Machine-learning estimates, not calculations

Compound & Method & Remark & Work per unit area to separate the interface into two free surfaces [J/m²] \\
\hline
Mo$_2$N(001) on top of Cd(0001) & ML-predicted r2SCAN+rVV10 & - & 1.85 \\
Hf$_3$Ge$_2$(111) on top of ScPt(110) & ML-predicted r2SCAN+rVV10 & - & 2.84 \\
Ti(0001) on top of CuInO$_2$(01$\bar{1}$2) & ML-predicted r2SCAN+rVV10 & this method failed a lab check: work of separation & 3.87 \\
cubic CdSe(111)A on top of LaSeF(0001) & ML-predicted r2SCAN+rVV10 & - & 1.01 \\
ZrOS(110) on top of ZnCr$_2$O$_4$(110) & ML-predicted r2SCAN+rVV10 & - & 2 \\
CuInSe$_2$(101) on top of ZnAs(100) & ML-predicted r2SCAN+rVV10 & - & 0.68 \\
Pm-3m PbTiO3(110) on Amm2 KNbO3(010) & ML-predicted r2SCAN+rVV10 & - & 2.46 \\
ZnSnAs$_2$(110) on top of Ge(100) & ML-predicted r2SCAN+rVV10 & - & 1.23 \\